These calculated values have been blurred a little, so none is exact.

Based on approximate HSE06 hybrid DFT, the (0/+) level relative to the valence band maximum for a W atom occupying a Hf lattice site in monoclinic HfO2 (P21/c, #14) is estimated at about 2.97 eV.
The approximate HSE06 hybrid DFT prediction for the E_mig for 3D diffusion of Zr_i migration in wurtzite BeO (q=+4) (remark: In r2SCAN a form with the displaced host atom further from the guest, or the host further rearranged, lies up to 0.1 eV below the lowest compact form) is about 1.8 eV.
For reference, the approximate r2SCAN meta-GGA upper-bound migration barrier for 3D percolation for N_i migration in rhombohedral LiTaO3 (q=+3) is 1.13 eV.
Approximate r2SCAN meta-GGA segregation energy from bulk GaSb for Sc substituting for Ga at the InAs/GaSb(001) heterointerface (sheet concentration of 1.33×10¹⁴ atoms/cm²): -0.1 eV.
For Si on Ga's site next to interstitial H in zinc-blende GaP (F-43m), approximate HSE06 hybrid DFT gives the metastable (+/2+) level's depth below the conduction band minimum as 0.7 eV.
The approximate r2SCAN (VASP, relaxed, k points: 3) prediction for the energy change on segregation from the bulk of Ga for Ge in plane 5 (site 5, with 3 Ge and 1 Si as neighbours) at a contact of amorphous Ti0.50(Si,Ge)0.50 on Si0.5Ge0.5, wide sample 3 is -0.28 eV.
If you need the acceptor ionization energy (-/0) for a C–C defect pair (C_Si–C_i) in Si, approximate HSE06 hybrid DFT gives 0.94 eV.
Property: intergranular segregation free energy; system: Ni with Zr in solid solution (900 K); approximate r2SCAN meta-GGA value: about -0.9 eV.
The predicted grain boundary segregation energy for the lowest-energy site for Ir with Rh in solid solution (800 K), using approximate r2SCAN meta-GGA, is about -0.2 eV.
Result for Fm-3m Pt(100) on Fmmm Cs2P3(111) (remark: this method failed a lab check: work of separation), approximate r2SCAN+rVV10 level, W_sep: 1.3 J/m².
For a (11-21) grain boundary in ruthenium with carbon occupying interstitial position 1, the segregation energy normalized by the number of defects at the approximate r2SCAN (Ansatz, on a learned potential's structure, mesh ang: 32) level of theory is -0.6 eV.
If you need the highest TS energy among impurity hops for the Ti–vacancy pair moving on the In sublattice in bixbyite In2O3 (q=-2) (remark: The lowest form's or the saddle's largest moves, in the smaller cell and then in HSE06, add up to over 0.8 Å, so HSE06's value is less sure), approximate HSE06 hybrid DFT gives 2.64 eV.
The predicted pairing energy for Mg_Sc[-] + Si_Sc[-] ⇌ (Mg_Sc–Si_Sc)[2-] (energy released on pairing) for a Mg–Si defect pair (Mg_Sc–Si_Sc) in cubic Sc2O3 (Ia-3, #206), using approximate r2SCAN meta-GGA, is about 0.1 eV.
Note on GaSe (0001) (P63/mmc) deposited on tetragonal Bi2O2Se (101): VBO (GaSe relative to Bi2O2Se) with approximate r2SCAN+rVV10 with HSE06 band edges is -0.57 eV.
For R-3m Bi4Se3(0001) on Cmcm BaPdS2(110) (remark: this method failed a lab check: a barrier's change between two metals on one substrate), approximate r2SCAN+rVV10 with HSE06 band edges gives the hole Schottky barrier as about 1.0 eV.
